Calculated results with some random noise added

4H-SiC, P_Si substitutional defect and a single H interstitial on neighbouring sites / approximate HSE06 / binding energy for all-neutral constituents: 2.89 eV
wurtzite AlN (P63mc), one Si atom in place of a host Al atom directly beside one Ga atom in place of a host Al atom / approximate HSE06 / neutral-state association energy: 0.63 eV